Within ML-r2SCAN, the Mg3W/amorphous alumina interface (remark: a learned potential made the glass; this method failed a lab check) is found to have an EWF of 3.40 eV.
Within ML-r2SCAN, crystalline Ti3TaC4 on amorphous Al2O3 (remark: a learned potential made the glass; this method failed a lab check) is found to have an EWF of 4.28 eV.
the largely disordered SrTa/amorphous hafnium silicate interface was studied in ML-r2SCAN (remark: a learned potential made the glass; this method failed a lab check), where its EWF equals 3.57 eV.
Within ML-r2SCAN, the largely disordered Mg3Ba/amorphous hafnium oxide interface (remark: a learned potential made the glass; this method failed a lab check) is found to have an EWF of 3.22 eV.
the largely disordered Zn3Ca/amorphous alumina interface was studied in ML-r2SCAN (remark: a learned potential made the glass; this method failed a lab check), where its EWF equals 3.40 eV.
Within ML-r2SCAN, AlSn on amorphous HfO2 (remark: a learned potential made the glass; this method failed a lab check) is found to have an EWF of 3.61 eV.
the Tc3La/amorphous hafnium oxide interface was studied in ML-r2SCAN (remark: a learned potential made the glass; this method failed a lab check), where its EWF equals 3.40 eV.
Within ML-r2SCAN, the crystalline Cu3SiN4/amorphous hafnium oxide interface, with 4.5 interfacial O atoms per nm² (remark: a learned potential made the glass; this method failed a lab check) is found to have an EWF of 4.92 eV.
Within ML-r2SCAN, the WMg3/amorphous hafnium oxide interface (remark: a learned potential made the glass; this method failed a lab check) is found to have an EWF of 3.31 eV.
Within ML-r2SCAN, Mg3Pb on amorphous Al2O3 (remark: a learned potential made the glass; this method failed a lab check) is found to have an EWF of 3.36 eV.
the crystalline CrNb/amorphous alumina interface was studied in ML-r2SCAN (remark: a learned potential made the glass; this method failed a lab check), where its EWF equals 3.89 eV.
Within ML-r2SCAN, the largely disordered CuTi/amorphous zirconia interface, with 7 interfacial O atoms per nm² (remark: a learned potential made the glass; this method failed a lab check) is found to have an EWF of 3.77 eV.
Within ML-r2SCAN, the crystalline trinickel aluminide/amorphous hafnium oxide interface, with 4.5 interfacial O atoms per nm² (remark: a learned potential made the glass; this method failed a lab check) is found to have an EWF of 4.83 eV.
Within ML-r2SCAN, the largely disordered Hf3Pt/amorphous zirconia interface, with 7 interfacial O atoms per nm² (remark: a learned potential made the glass; this method failed a lab check) is found to have an EWF of 3.56 eV.
the TaMo/amorphous hafnium oxide interface was studied in ML-r2SCAN (remark: a learned potential made the glass; this method failed a lab check), where its EWF equals 3.80 eV.
Within ML-r2SCAN, the crystalline Zr3ScN4/amorphous hafnium silicate interface, with 2 interfacial O atoms per nm² (remark: a learned potential made the glass; this method failed a lab check) is found to have an EWF of 4.24 eV.
Within ML-r2SCAN, the ReTa/amorphous alumina interface (remark: a learned potential made the glass; this method failed a lab check) is found to have an EWF of 3.93 eV.
crystalline IrW on amorphous Al2O3 was studied in ML-r2SCAN (remark: a learned potential made the glass; this method failed a lab check), where its EWF equals 4.83 eV.
the crystalline In3YN4/amorphous zirconia interface was studied in ML-r2SCAN (remark: a learned potential made the glass; this method failed a lab check), where its EWF equals 4.00 eV.
the Co3Au/amorphous alumina interface, with 7 interfacial O atoms per nm² was studied in ML-r2SCAN (remark: a learned potential made the glass; this method failed a lab check), where its EWF equals 5.89 eV.
the largely disordered AlHf/amorphous alumina interface was studied in ML-r2SCAN (remark: a learned potential made the glass; this method failed a lab check), where its EWF equals 3.63 eV.
Within ML-r2SCAN, the Sc3Au/amorphous alumina interface, with 2 interfacial O atoms per nm² (remark: a learned potential made the glass; this method failed a lab check) is found to have an EWF of 3.45 eV.
Within ML-r2SCAN, the CuNi/amorphous zirconia interface (remark: a learned potential made the glass; this method failed a lab check) is found to have an EWF of 4.24 eV.
the MnCu/amorphous alumina interface, with 2 interfacial O atoms per nm² was studied in ML-r2SCAN (remark: a learned potential made the glass; this method failed a lab check), where its EWF equals 4.59 eV.